Surrogate-model predictions for known or invented materials:

With ML-r2SCAN+rVV10, we obtain for melt-quenched amorphous Y0.63Sc0.28Ta0.09O1.59 (remark: a learned potential made the glass) an average bond length of 2.221 Å.
With ML-r2SCAN+rVV10, we obtain for melt-quenched amorphous Te0.43Sb0.32Si0.25 (remark: a learned potential made the glass) an average bond length of 2.677 Å.
With ML-DFT-r2SCAN, we obtain for amorphous Ta49Pd51 (remark: a learned potential made the glass) an average bond length of 2.832 Å.
With ML-r2SCAN+rVV10, we obtain for melt-quenched amorphous ZnSnInOx (Zn:Sn:In = 81:10:9) (remark: a learned potential made the glass) an average bond length of 2.014 Å.
With ML-r2SCAN+rVV10, we obtain for melt-quenched amorphous Bi0.44Sc0.35Hf0.21O1.6 (remark: a learned potential made the glass) an average bond length of 2.177 Å.
With ML-r2SCAN+rVV10, we obtain for amorphous Se₂₂Te₁₅Zr₆₃ (remark: a learned potential made the glass) an average bond length of 2.978 Å.
Calculations on melt-quenched amorphous Se0.55N0.37Mg0.08 with ML-r2SCAN+rVV10 (remark: a learned potential made the glass) yield an average bond length of 2.258 Å.
Calculations on melt-quenched amorphous As0.4Sb0.37S0.23 with ML-r2SCAN+rVV10 (remark: a learned potential made the glass) yield an average bond length of 2.599 Å.
With ML-r2SCAN+rVV10, we obtain for melt-quenched amorphous Te0.58Sb0.22Ga0.13Ge0.07 (remark: a learned potential made the glass) an average bond length of 2.780 Å.
With ML-r2SCAN+rVV10, we obtain for melt-quenched amorphous Hf0.64N0.18O0.11H0.07 (ρ = 1.530 g/cm³) (remark: a learned potential made the glass) an average bond length of 2.444 Å.
Calculations on a-Au0.67B0.26Ga0.07 with ML-DFT-r2SCAN (remark: a learned potential made the glass) yield an average bond length of 2.649 Å.
Calculations on amorphous Hf43Ta37Ge20 oxide with ML-r2SCAN+rVV10 (remark: a learned potential made the glass) yield an average bond length of 2.002 Å.
Calculations on melt-quenched amorphous Se0.78Sn0.22 with ML-r2SCAN+rVV10 (remark: a learned potential made the glass) yield an average bond length of 2.515 Å.
With ML-r2SCAN+rVV10, we obtain for melt-quenched amorphous silicon strontium niobium oxynitride (Sr/(Si+Sr+Nb) = 0.38, Nb/(Si+Sr+Nb) = 0.1, N/(N+O) = 0.17) (remark: a learned potential made the glass) an average bond length of 2.170 Å.
Calculations on melt-quenched amorphous S0.52Ge0.21As0.14Te0.13 with ML-r2SCAN+rVV10 (remark: a learned potential made the glass) yield an average bond length of 2.325 Å.
With ML-r2SCAN+rVV10, we obtain for melt-quenched amorphous zinc oxynitride (N/(N+O) = 0.32) (remark: a learned potential made the glass) an average bond length of 2.043 Å.
Calculations on amorphous Al18In42S40 with ML-r2SCAN+rVV10 (remark: a learned potential made the glass) yield an average bond length of 2.585 Å.
With ML-r2SCAN+rVV10, we obtain for melt-quenched amorphous Ba0.46Ge0.34Si0.2O1.54 (remark: a learned potential made the glass) an average bond length of 2.369 Å.
Calculations on melt-quenched amorphous Si0.56Hf0.26Zn0.18O1.82 with ML-r2SCAN+rVV10 (remark: a learned potential made the glass) yield an average bond length of 1.840 Å.
Calculations on amorphous Si85C15 oxynitride with 52% N with ML-r2SCAN+rVV10 (remark: a learned potential made the glass) yield an average bond length of 1.678 Å.
Calculations on melt-quenched amorphous Te0.63Ag0.32Si0.05 with ML-r2SCAN+rVV10 (remark: a learned potential made the glass) yield an average bond length of 2.837 Å.
With ML-r2SCAN+rVV10, we obtain for melt-quenched amorphous Ti0.78W0.22O2.22 (remark: a learned potential made the glass) an average bond length of 1.914 Å.
With ML-r2SCAN+rVV10, we obtain for melt-quenched amorphous Al0.64Nb0.36O1.86 (remark: a learned potential made the glass) an average bond length of 1.881 Å.
With ML-r2SCAN+rVV10, we obtain for amorphous Al82N18 oxide (remark: a learned potential made the glass) an average bond length of 1.780 Å.